These calculated values have been blurred a little, so none is exact

Task: estimate the approximate HSE06 result for a nearest-neighbor pair of La at a Hf site and an Al atom occupying a Hf site in Hf0.5Zr0.5O2 in hafnia's polar orthorhombic form, with Hf and Zr in alternate (001) planes.
Answer: pair binding energy at total charge -2 0.64 eV

Q: What does approximate HSE06 give for germanium on the gallium site paired with an oxygen atom at an interstitial site in β-Ga2O3 (space group C2/m)?
A: The binding energy (positive if they attract) (Ge_Ga(+1) + O_i(-2) → Ge_Ga–O_i(-1)) is 1.39 eV.

Q: What does approximate HSE06 give for the interstitial S atom in charge state +2 in bixbyite In2O3?
A: The energy barrier for diffusion (excluding formation) (in all three dimensions) is 1.46 eV.

Task: estimate the approximate HSE06 result for a complex of Mg on the Sc site and a missing Sc atom in C-type Sc2O3.
Answer: 0/-1 level relative to the VBM 1.81 eV

Task: estimate the approximate HSE06 result for tin in place of one hafnium atom beside substitutional aluminum on the hafnium sublattice in monoclinic HfO2.
Answer: complex binding energy for total charge -3 0.47 eV

Q: What does approximate HSE06 give for a H interstitial beside C on the B site in zinc-blende BN?
A: The binding energy of the +2 complex is -0.89 eV.

Q: What does approximate r2SCAN give for the 0 state of He interstitial in silicon?
A: The migration barrier (in all three dimensions) is 1.31 eV.

Task: estimate the approximate HSE06 result for substitutional N on the O site next to the V_O defect in sinoite (Si2N2O).
Answer: defect-pair binding energy for N_O(-1) + v_O(-1) → N_O–v_O(-2) -0.07 eV

Task: estimate the approximate HSE06 result for the P-on-Si substitution as a nearest neighbour of the N-on-O substitution in α-quartz SiO2 (remark: the host may rearrange around N_O–P_Si(-2)).
Answer: binding energy of the pair in charge state -2 -0.5 eV

Q: What does approximate HSE06 give for carbon in place of one gallium atom beside a carbon atom occupying a gallium site in wurtzite GaN?
A: The transition level above valence band (0/-1) is 2.72 eV.

Q: What does approximate HSE06 give for the V_Ga defect with a single Hf atom replacing In as its nearest neighbour in InGaZnO4 (space group P2/m) (an ordered alloy) (remark: Hf_In–v_Ga can rearrange into a lower defect; v_Ga can rearrange into a lower defect)?
A: The fixed-charge binding energy for Hf_In(+1) + v_Ga(-3) → Hf_In–v_Ga(-2) is 0.99 eV.

Q: What does approximate HSE06 give for the +4 state of interstitial Ru atoms in monoclinic ZrO2 (unpaired electrons: 2)?
A: The activation energy for migration (along [1 0 1]) is 2.38 eV.